ML-DFT-r2SCAN gives Pb2SnO4 (space group Cmce) an electron Frohlich coupling of 1.71.
ML-DFT-r2SCAN gives CaSi7N10 (space group P6_3/m) an electron Frohlich coupling of 2.17.
ML-DFT-r2SCAN predicts that lanthanum orthotellurate (space group Pmn2_1) has an electron Frohlich coupling of 2.70.
ML-DFT-r2SCAN gives ScTaNbGaCu2 (space group C222_1) an electron Frohlich coupling of 0.343.
ML-DFT-r2SCAN predicts that lanthanum vanadate (space group I4_1/amd) has an electron Frohlich coupling of 3.07.
ML-r2SCAN+rVV10 and r2SCAN predicts that In4Ga2SbAs4P (space group Cc) has an electron Frohlich coupling of 0.058.
ML-DFT-r2SCAN predicts that LiVO2 (space group C2/m) has an electron Frohlich coupling of 2.95.
ML-DFT-r2SCAN predicts that Rb2O5 (space group Pnma) has an electron Frohlich coupling of 12.9.
ML-DFT-r2SCAN gives LiGd5S8 (space group F-43m) an electron Frohlich coupling of 1.95.
ML-DFT-r2SCAN predicts that Nd5P2O10Br (space group I-42d) has an electron Frohlich coupling of 3.8.
ML-DFT-r2SCAN gives CsK2TaO4 (space group I-42m) an electron Frohlich coupling of 3.42.
ML-r2SCAN+rVV10 and r2SCAN gives Ga2InSb3 (space group I-4m2) an electron Frohlich coupling of 0.0242.
ML-r2SCAN+rVV10 and r2SCAN predicts that Sc2SSe2 (space group Immm) has an electron Frohlich coupling of 0.98.
ML-DFT-r2SCAN gives Mg2P3 (space group P-62m) an electron Frohlich coupling of 0.54.
ML-DFT-r2SCAN predicts that CsRbAc4ZrBe3O12 (space group R-3) has an electron Frohlich coupling of 3.13.
ML-r2SCAN+rVV10 and r2SCAN predicts that Rb2P2O6 (space group Immm) has an electron Frohlich coupling of 3.8.